Neural-network predictions for real and hypothetical materials.

With ML-r2SCAN+rVV10 with HSE06 band edges, we obtain for cubic BAs(110)/trigonal GaPO4(0001), lattice match 2 a valence offset (film less substrate) of 3.70 eV.
Calculations on Na2SrSeF2 (Cmc21) with ML-DD-r2SCANH with spin-orbit coupling yield an estimated band gap of 5.00 eV.
Calculations on K2Er5Ni2GeWS10 (P3m1) with ML-HSE06 (remark: 4f levels left out) yield an estimated band gap of 0.34 eV.
Calculations on the PtSn4/AlP(001) interface with ML-r2SCAN yield an interface energy of 0.84 J/m².